# Predictions of a model fitted to DFT (not simulated directly)

ML-DFT (r2SCAN) run on CdP6ON10 [Amm2], temperature: 300 finished: κ_L (avg., isotopically pure, 300 K, r2SCAN-BTE) = 11.9 W/(m·K)
ML-r2SCAN with HSE06 band edges run on PtSn2 contact on ZnS(001) (remark: this method failed a lab check) finished: electron barrier height = 1.60 eV
ML-r2SCANh run on SrBiO3 [P31] finished: electronic dielectric constant = 4.58
ML-r2SCAN and HSE06 run on RbNbAl2O5 [Pmn2_1] finished: static relative permittivity = 8.9
ML-r2SCAN with hybrid band edges run on a-Al0.5B0.5O1.09N0.27/GaN gate stack (remark: a learned potential made the glass; this method failed a lab check) finished: conduction band offset E_c(insulator) − E_c(semiconductor) = 3.41 eV
ML-hybrid DFT (HSE06) run on SnPTe3 [R-3, #148], dysprosium-for-tellurium substitution (remark: further charges may be stable; 4f levels left out) finished: acceptor level (0/-1) above E_v = 0.24 eV
ML-DFT (r2SCAN) run on FrAu [Cmcm] finished: G-modulus = 5.6 GPa
ML-DFT (r2SCAN) run on Ti(CO3)2 [P2_1/c] finished: average linear thermal expansion coefficient at 300 K = 11.9 10⁻⁶/K
ML-DFT (r2SCAN) run on Tm [Im-3m], Ho at infinite dilution finished: solution energy E_sol (elemental solute reference) = 0.32 eV
ML-DFT (r2SCAN) run on LaMnFeSi2 [P4/nmm] finished: plasma energy = 1.74 eV
ML-DFT (r2SCAN) run on crystalline Ti3MoC4/a-ZrO2 gate stack (remark: a learned potential made the glass; this method failed a lab check) finished: WF_eff = 4.20 eV
ML-r2SCAN+U and HSE06 run on ZnCrZr(VO4)3 [R3c] finished: static relative permittivity = 13.5
ML-r2SCAN with HSE06 band edges run on Lu2Ge2O7 [Fd-3m], missing Ge atom (v_{Ge}) (remark: further charges may be stable) finished: acceptor level (0/-1) above E_v = 2.01 eV
ML-r2SCAN+rVV10 run on LiGeBi2TeAs [P1] finished: estimated VBM–CBM gap = 0.00 eV
ML-hybrid DFT (HSE06) run on oxide argyrodite Li6O(PO4)Br finished: estimated VBM–CBM gap = 6.85 eV
ML-DFT (r2SCAN) run on Ca3Hf2Mg [P-31m] finished: E_form = 0.12 eV/atom